Surrogate-model predictions

4H-CSi, B substitutional on Si next to an As substitutional on C (B_Si–As_C) / ML-predicted hybrid DFT (HSE06) / complex binding energy (EF at the CBM, positive = bound) 1.58 eV
2H-MoS₂ [P6₃/mmc, No. 194], O at an interstitial site next to a Cl substitutional on S (Oᵢ–Cl_S) / estimated hybrid DFT (HSE06) / complex binding energy (EF at the CBM, positive = bound) 0.15 eV
2H-WSe2 [P63/mmc], Sn on W's site next to interstitial vanadium (V, which isn't a vacancy) / ML-hybrid DFT (HSE06) / complex binding energy (neutral defects, positive = bound) 2.81 eV
ordered Hf₀.₅Zr₀.₅O₂ [Pc, No. 7], Ta substitutional on Zr next to a C substitutional on O (Ta_Zr–C_O), ordered alloy phase / ML-estimated hybrid DFT (HSE06) / complex binding energy ((C_O–Ta_Zr) (q = +3) from C_O (q = +2) + Ta_Zr (q = +1), positive = bound) 0.28 eV
monoclinic ZrO2 [P21/c], Ca on Zr's site next to Mg on Zr's site / ML-hybrid DFT (HSE06) / complex binding energy ((Ca_Zr–Mg_Zr) (q = 0) from Ca_Zr (q = 0) + Mg_Zr (q = 0), positive = bound) 0.97 eV
wurtzite AlN [P63mc], Sc on Al's site next to interstitial Cr / surrogate hybrid DFT (HSE06) / complex binding energy ((Sc_Al–Crᵢ) (q = +2) from Sc_Al (q = 0) + Crᵢ (q = +2), positive = bound) 0.28 eV
zinc-blende InP [F-43m], Be on In's site next to Fe on In's site / ML-predicted hybrid DFT (HSE06) / complex binding energy ((Be_In–Fe_In) (q = +1) from Be_In (q = -1) + Fe_In (q = 0) + 2 h⁺, positive = bound) 0.28 eV
alpha-quartz GeO₂, Na at an interstitial site next to a Ta substitutional on Ge (Naᵢ–Ta_Ge) / ML-hybrid DFT (HSE06) / complex binding energy ((Ta_Ge–Naᵢ) (q = 0) from Ta_Ge (q = +1) + Naᵢ (q = -1), positive = bound) 1.64 eV